Machine-learning estimates, not calculations

Ga (010)/Mo2N (001) by ML-predicted r2SCAN+rVV10 (remark: this method has passed no lab check, and failed one on pairs that react) -> interfacial cleavage energy 2.48 J/m²
R-3c Ni3C (10-14)/Pm-3m NdCd (110) by ML-predicted r2SCAN+rVV10 -> work of separation (WoS) 3.42 J/m²
Fm-3m VN (100)/Pm-3m PdCu3 (110) by ML-predicted r2SCAN+rVV10 -> work of separation (WoS) 2.04 J/m²
Fm-3m TbTe (100)/P-4m2 InGaAs2 (100) [zincblende (110)] by ML-predicted r2SCAN+rVV10 (remark: this method failed a lab check: work of separation) -> work of separation (WoS) 0.92 J/m²
I-42m V3S(101) on P42/mnm ZnSb2O6(101) by ML-predicted r2SCAN+rVV10 (remark: this method failed a lab check: work of separation) -> work of separation (WoS) 3.52 J/m²
Pm-3m BaMoO3 (110)/Fd-3m LaPt2 (110) by ML-predicted r2SCAN+rVV10 -> work of separation (WoS) 1.88 J/m²
Fm-3m ScSb(100) on P4/mmm FePd(101) by ML-predicted r2SCAN+rVV10 -> work of separation (WoS) 2.16 J/m²
R-3m CsICl2 (10-11)/P6_222 CrSi2 (10-10) by ML-predicted r2SCAN+rVV10 -> work of separation (WoS) 1.98 J/m²